ML estimates for possibly hypothetical materials (not first-principles results):

bilayer ScCl3 was studied in ML-r²SCAN+rVV10 (remark: this method failed a lab check), where its work of separation equals 0.162 J/m². 2L-NbSe2I2 was studied in ML-r²SCAN+rVV10 (remark: this method failed a lab check), where its work of separation equals 0.232 J/m². 2L-SnO(ONb)2 was studied in ML-r²SCAN+rVV10 (remark: this method failed a lab check), where its work of separation equals 0.441 J/m². Within ML-r²SCAN+rVV10, bilayer CrO3 (remark: this method failed a lab check) is found to have a work of separation of 0.283 J/m². Within ML-r²SCAN+rVV10, 2L-TaCoTe3 (remark: this method failed a lab check) is found to have a work of separation of 0.339 J/m². Within ML-r²SCAN+rVV10, 2L-TaMn2Te3 (remark: this method failed a lab check) is found to have a work of separation of 0.333 J/m². Within ML-r²SCAN+rVV10, 2L-CuTe2Cl (remark: this method failed a lab check) is found to have a work of separation of 0.329 J/m². Within ML-r²SCAN+rVV10, 2L-MoCdTeO6 (remark: this method failed a lab check) is found to have a work of separation of 0.552 J/m². Within ML-r²SCAN+rVV10, 2L-BiPdHf3 (remark: this method failed a lab check) is found to have a work of separation of 0.430 J/m². 2L-LiBiSb2S6 was studied in ML-r²SCAN+rVV10 (remark: this method failed a lab check), where its work of separation equals 0.298 J/m². Within ML-r²SCAN+rVV10, bilayer NbMoS4 (remark: this method failed a lab check) is found to have a work of separation of 0.379 J/m². 2L-LuPS4 was studied in ML-r²SCAN+rVV10 (remark: this method failed a lab check), where its work of separation equals 0.228 J/m². bilayer GeBi was studied in ML-r²SCAN+rVV10 (remark: this method failed a lab check), where its work of separation equals 0.357 J/m². 2L-Th2O6I was studied in ML-r²SCAN+rVV10 (remark: this method failed a lab check), where its work of separation equals 0.430 J/m². Within ML-r²SCAN+rVV10, 2L-MnBi2Te4 (remark: this method failed a lab check) is found to have a work of separation of 0.301 J/m². 2L-PtNiCl4 was studied in ML-r²SCAN+rVV10 (remark: this method failed a lab check), where its work of separation equals 0.237 J/m². 2L-CdAlCl4 was studied in ML-r²SCAN+rVV10 (remark: this method failed a lab check), where its work of separation equals 0.165 J/m². Within ML-r²SCAN+rVV10, bilayer TaSe2 (remark: this method failed a lab check) is found to have a work of separation of 0.359 J/m². Within ML-r²SCAN+rVV10, 2L-CaI2 (remark: this method failed a lab check) is found to have a work of separation of 0.163 J/m². 2L-Cd2Al2S5 was studied in ML-r²SCAN+rVV10 (remark: this method failed a lab check), where its work of separation equals 0.304 J/m². Within ML-r²SCAN+rVV10, bilayer YOBr (remark: this method failed a lab check) is found to have a work of separation of 0.242 J/m². bilayer CrSBr was studied in ML-r²SCAN+rVV10 (remark: this method failed a lab check), where its work of separation equals 0.239 J/m². bilayer Sr2CuO2Br2 was studied in ML-r²SCAN+rVV10 (remark: this method failed a lab check), where its work of separation equals 0.297 J/m². Within ML-r²SCAN+rVV10, 2L-Pt2AlTe3 (remark: this method failed a lab check) is found to have a work of separation of 0.503 J/m².